Surrogate-model predictions

ML-r2SCAN+rVV10 predicts that a film of VN (100) [Fm3̄m] on Co₂MnSi (110) [Fm3̄m] has a separation work of 2.39 J m⁻².
ML-r2SCAN+rVV10 predicts that Tl (0001)/MoB₂ (101̄4) (rhombohedral MoB₂ type) (remark: this method has passed no lab check, and failed one on pairs that react) has an ideal work of separation (W_sep) of 1.58 J m⁻².
ML-r2SCAN+rVV10 predicts that a film of Pd₃B (010) [Pnma] on Co₂Si (001) [Pnma] has a separation work of 3.23 J m⁻².
ML-r2SCAN+rVV10 predicts that La (001)/TaN-terminated Ta₂N (112̄1) (ε-Fe2N type) (remark: this method has passed no lab check, and failed one on pairs that react) has an ideal work of separation (W_sep) of 2.52 J m⁻².
ML-r2SCAN+rVV10 gives a film of InGaN₂ (100) [Pmc2₁] [wurtzite (11-20)] on Ge (110) [Fd3̄m] a separation work of 1.73 J m⁻².
ML-r2SCAN+rVV10 predicts that a film of V₃Sb (111) [Pm3̄n] on AlN (0001)A [P6₃mc] (remark: this method failed a lab check: work of separation) has a separation work of 3.71 J m⁻².
ML-r2SCAN+rVV10 predicts that a film of B₁₃C₂ (0001) [R3̄m] on GaSe (0001) [P6₃/mmc] (remark: this method failed a lab check: work of separation) has a separation work of 0.77 J m⁻².
ML-r2SCAN+rVV10 predicts that a film of LaTe (100) [Fm3̄m] on HoAs (100) [Fm3̄m] has a separation work of 0.92 J m⁻².
ML-r2SCAN+rVV10 predicts that a film of Al₂O₃ (0001) [R3̄c] on CaHI (001) [P4/nmm] has a separation work of 0.32 J m⁻².
ML-r2SCAN+rVV10 gives a film of Ag (100) [Fm3̄m] on WN (0001) [P6̄m2] a separation work of 3.27 J m⁻².
ML-r2SCAN+rVV10 predicts that P63/mmc Zn(0001) on Pm-3m VRh3(111) has a separation work of 3.82 J m⁻².
ML-r2SCAN+rVV10 predicts that a film of CsICl₂ (123̄2) [R3̄m] on SrCuAs (101̄0) [P6₃/mmc] has a separation work of 1.32 J m⁻².
ML-r2SCAN+rVV10 predicts that a film of PdGe (101) [Pnma] on InGaN₂ (110) [Pmc2₁] [wurtzite (10-10)] (remark: this method failed a lab check: work of separation) has a separation work of 1.89 J m⁻².
ML-r2SCAN+rVV10 gives a film of Ni₃C (011̄2) [R3̄c] on BeO (101̄0) [P6₃mc] (remark: this method failed a lab check: work of separation) a separation work of 1.38 J m⁻².
ML-r2SCAN+rVV10 gives a film of Cu (111) [Fm3̄m] on SrMg (100) [Pm3̄m] a separation work of 2.08 J m⁻².
ML-r2SCAN+rVV10 gives a film of LaTaO₄ (001) [P2₁/c] on ZnSe (110) [F4̄3m] a separation work of 0.86 J m⁻².
ML-r2SCAN+rVV10 gives a film of SrPd₅ (101̄0) [P6/mmm] on Ti₃InN (110) [Pm3̄m] a separation work of 5.05 J m⁻².
ML-r2SCAN+rVV10 gives CuPd(110) on Mg-ended MgB2(0001) (aluminium diboride structure) (remark: this method has passed no lab check, and failed one on pairs that react) an ideal work of separation (W_sep) of 3.48 J m⁻².
ML-r2SCAN+rVV10 predicts that a film of YNiSb (100) [F4̄3m] on RbCaF₃ (100) [Pm3̄m] has a separation work of 0.88 J m⁻².
ML-r2SCAN+rVV10 gives a film of Nb₅Te₄ (100) [I4/m] on Bi₄Se₃ (0001) [R3̄m] a separation work of 0.28 J m⁻².
ML-r2SCAN+rVV10 gives a film of Pt (100) [Fm3̄m] on SrNbO₃ (010) [Pnma] a separation work of 3.23 J m⁻².
ML-r2SCAN+rVV10 gives Fddd TiSi2(111) on Fm-3m Al(111) a separation work of 1.86 J m⁻².
ML-r2SCAN+rVV10 predicts that Ga (010)/TaN (101̄0) (tungsten carbide structure) (remark: this method has passed no lab check, and failed one on pairs that react) has an ideal work of separation (W_sep) of 1.39 J m⁻².
ML-r2SCAN+rVV10 predicts that Hf (0001)/OsO₂ (110) (rutile type) (remark: this method has passed no lab check, and failed one on pairs that react) has an ideal work of separation (W_sep) of 5.16 J m⁻².